{"formula": "C13H9IF5Na", "sg": "Pc", "xc": "ML-r2SCAN+rVV10 shifted to the HSE06 gap", "direct absorption at 589 nm [per μm]": 0.0}